At the ML-HSE06+SOC level, GaP0.8125Sb0.1875/Al0.25Ga0.75As on GaAs0.4375P0.5625(001) (remark: this method failed a lab check) shows a barrier height for electrons going from GaP0.8125Sb0.1875 to Al0.25Ga0.75As of 0.01 eV.
According to ML-r²SCAN+rVV10, triclinic C12H8AgN4O2 [P-1, #2] has an effective mass (holes) of 8.1 m_0.
At the ML-HSE level, the v_Ge defect in orthorhombic Hf3Ge3Mo2W2O20 [Cmmm, #65] (remark: further charges may be stable) shows a (+1/0) CTL above the VBM of 0.52 eV.
According to ML-r²SCAN, CaMgSi [F-43m] has a predicted band gap Eg of 0.68 eV.
At the ML-HSE06 with spin-orbit coupling level, rhombohedral Bi3AsSe6 [R-3m, #166] shows a predicted band gap Eg of 0.26 eV.
According to ML-r²SCAN, non-crystalline Al0.5Si0.31La0.19Ox (remark: a learned potential made the glass) has a predicted band gap including tail states of 4.30 eV.
At the ML-r²SCAN with hybrid band edges level, the Hf0.9Sc0.1O1.95/InGaP2 interface (remark: a learned potential made the glass; this method failed a lab check) shows a CBO (Hf0.9Sc0.1O1.95 relative to InGaP2) of 2.03 eV.
At the ML-r²SCAN with HSE06's shift level, non-crystalline Zn0.48Ga0.41W0.11Ox (remark: a learned potential made the glass; this method failed a lab check) shows a predicted Tauc gap of 3.54 eV.
At the ML-r²SCAN level, orthorhombic CaRh2Mg [Pmmn, #59] shows a plasma energy of 3.30 eV.
According to ML-r²SCAN with HSE06 band edges, the Ge(001)/W2B interface (remark: this method failed a lab check) has an n-SBH of 0.56 eV.
According to ML-r²SCAN, orthorhombic ZrIr5 [Cmmm, #65] has a plasma energy of 5.36 eV.
At the ML-r²SCAN level, the v_S^0 defect in cubic ordered Mg0.75Zn0.125Cd0.125S [P-43m, #215] (S-rich) shows a formation energy E_f of 3.91 eV.